Estimated by a model fitted to DFT

1. YOF, -4 state of Y-site Ba with an adjacent Y vacancy, rhombohedral: ML-HSE06 migration energy 3.01 eV
2. wurtzite ZnO, B on Zn's site next to Cu on Zn's site: ML-HSE06 neutral-state association energy 0.51 eV
3. monoclinic ZrO2 (P21/c), In on Zr's site next to interstitial Cl: ML-HSE06 (remark: shallow levels aren't counted) +2/+1 level relative to the VBM 0.6 eV
4. 2H-MoS2, Co interstitial and one Ba atom in place of a host Mo atom on neighbouring sites: ML-HSE06 binding energy when E_F lies at the conduction band's bottom 0.79 eV
5. 4H-SiC, Se in place of one C atom paired with an extra, interstitial H atom: ML-estimated HSE06 (remark: shallow levels aren't counted) CBM-referenced depth of ε(+3/+1) 2.56 eV
6. α-Al2O3 (R-3c), nearest-neighbor pair of a V_O vacancy and substitutional W on the Al sublattice: ML-predicted HSE06 binding energy evaluated at the conduction band's bottom 2.64 eV
7. wurtzite GaN, +1 state of As(i): ML-predicted HSE06 migration barrier 1.19 eV
8. zinc-blende InP, Ni_In-C_i pair: ML-HSE06 (remark: shallow levels aren't counted) location of ε(0/-1) above the valence band edge 1.04 eV
9. zinc-blende GaAs (F-43m), substitutional Sn on the Ga site next to Zr substituting for Ga: ML-HSE06 (remark: shallow levels aren't counted) +2/0 ionization level above the VBM 1.34 eV
10. c-BN, Na_B substitution next to a carbon interstitial: ML-HSE06 reaction energy gain for Na_B(-1) + C_i(+1) → Na_B–C_i(0) 3.59 eV
11. SiGe (F-43m), diffusing Re interstitials carrying total charge +1, ordered zinc-blende: ML-estimated r2SCAN migration energy 1.4 eV
12. alpha-quartz SiO2, complex of Sr substituting for Si and an O atom at an interstitial site: estimated HSE06 (remark: shallow levels aren't counted) transition level for +1/0 relative to the VBM 1.4 eV